crystal  symmetry  method  result
B2CeIr3  P6/mmm, No. 191  ML-r2SCAN meta-GGA  degree of spin polarization of the current -15 %
K2MgO2  I4/mmm, No. 139  ML-HSE06 hybrid DFT  optical polarizability 7 Å³ per formula unit
Se3Te4TiY8  R-3m, No. 166  ML-r²SCAN+rVV10  spin-orbit-corrected cohesive energy E_coh 5.1 eV atom⁻¹
KNi3Al2  P6/mmm  ML-r2SCAN meta-GGA  crystallographic density Dx 4.7 g/cm³
MgSe5Si2  P1, No. 1  ML-r2SCAN meta-GGA  ionic dielectric constant 2.5
Br4CaNi  Cmmm, No. 65  ML-r²SCAN+U  highest phonon frequency ω_max 257 1/cm
As11Be6Ge2P3Si6  Cm, No. 8  ML-r2SCAN meta-GGA  Debye temperature from the mean lattice vibrational frequency 579 K
Ag2Au2Ca7  Imm2, No. 44  ML-r2SCAN meta-GGA  interband ε2 at 0.75 eV 46